Estimates from a network trained on simulations for materials that may not exist (not simulated directly):

Calculations on monoclinic TlInBBr3 (space group P21/m) with ML-r2SCAN yield an electronic permittivity by r2SCAN of 4.9.
With ML-HSE06, we obtain for RbMoO2F3 (space group Imma) an electronic permittivity of 2.4.
With ML-HSE06, we obtain for triclinic MnC12Co4H8Se2Cl2 (space group P-1) an electronic permittivity of 4.7.
With ML-HSE06, we obtain for orthorhombic Ca3InP3 (space group Pnma) an electronic permittivity of 8.0.
Calculations on trigonal bismuth oxysulfide (space group P-3m1) with ML-r2SCAN yield an electronic permittivity by r2SCAN of 9.
Calculations on Sr2MgSbAs (space group Cmc21) with ML-r2SCAN and r2SCAN+rVV10 yield an electronic permittivity of 7.9.
With ML-r2SCAN, we obtain for triclinic Nd2HfTiO7 (space group P1) an electronic permittivity of 4.7.
Calculations on La5LiS8 (space group I-4) with ML-r2SCAN yield an electronic permittivity of 6.9.
Calculations on Ba2InAsSe5 (space group Cmc21) with ML-HSE06 yield an electronic permittivity of 7.6.
With ML-HSE06, we obtain for monoclinic bismuth tungstate (space group P21/c) an electronic permittivity of 5.2.
With ML-HSE06, we obtain for orthorhombic Ca2Nb3Cr2PdRuO18 (space group P2221) an electronic permittivity of 6.3.
Calculations on trigonal Mg4Cd2SeS5 (space group P3m1) with ML-HSE06 yield an electronic permittivity of 4.3.
With ML-r2SCAN+U and HSE06, we obtain for monoclinic HfV2O6 (space group C2/m) an electronic permittivity of 4.2.
Calculations on Zn2NiHgAsSe4 (space group P-1) with ML-HSE06 yield an electronic permittivity of 9.
Calculations on orthorhombic PdFe2S3 (space group Pnma) with ML-HSE06 yield an electronic permittivity of 11.
Calculations on LaBiV2O8 (space group I-4m2) with ML-HSE06 yield an electronic permittivity of 4.3.